Compound, Symmetry, Method, Result
Ag2 O11 P4, "P-1, #2", ML-r2SCAN, electronic permittivity 2.77
AgPt4S8, Fm-3m, ML-HSE06, estimated band gap 0.00 eV